Learned estimates of DFT results for materials that may not exist:

| formula | space group | method | predicted SOC-corrected minimum direct gap [eV] |
|---|---|---|---|
| PbGe2Br6 | R-3m | ML-r2SCAN+rVV10 | 2.28 |
| Cs2RbIrF6 | #225 | ML-HSE | 4.44 |
| AcZrAgAs3O9 | #12 | ML-r²SCAN | 2.47 |
| LiRb2AlF6 | #225 | ML-HSE | 9.07 |
| RbSrAsS4 | #11 | ML-HSE | 3.09 |
| NbMoTe3I | #59 | ML-r2SCAN+rVV10 | 0.56 |
| Li2ZnSiTe4 | #82 | ML-HSE | 2.44 |
| CoPtNbO6 | P42nm | ML-r2SCAN+U | 1.24 |
| Cu2MgSiTe4 | I-42m | ML-GW (G0W0 from r2SCAN) | 1.34 |
| Ca2LaAgF8 | #123 | ML-HSE | 5.31 |
| BaBIO6 | #163 | ML-r²SCAN | 3.64 |
| ScGaTe3 | Cmc21 | ML-r²SCAN | 0.59 |
| Si17H16INO2 | P21 | ML-r2SCAN+rVV10 | 2.38 |
| CaAgSeCl | #166 | ML-HSE | 2.52 |
| Rb3LaZn6Se4Cl10 | #156 | ML-r2SCAN+rVV10 | 2.95 |
| Ba2LaGaO6 | #166 | ML-r²SCAN | 2.06 |
| Sr10MnSnTe6Se6 | #2 | ML-HSE | 1.89 |
| KInCl4 | #14 | ML-HSE | 5.05 |
| Li2Hf3Tl6AgF22 | #15 | ML-HSE | 2.26 |
| CdAlAsS | R3m | ML-HSE | 2.03 |
| Y3Al2RhO9 | #164 | ML-r²SCAN | 2.51 |
| SiGe2O6 | R-3c | ML-HSE | 5.63 |
| K3YSb2 | Ibam | ML-r2SCAN+rVV10 | 1.47 |
| TcSbO2F8 | #14 | ML-r2SCAN+rVV10 | 3.49 |